Machine-learning estimates, not calculations

α-alumina, W_Al–Va_Al by ML-predicted hybrid DFT (HSE06) => binding energy (neutral pair from neutral constituents, positive if bound) 10.15 eV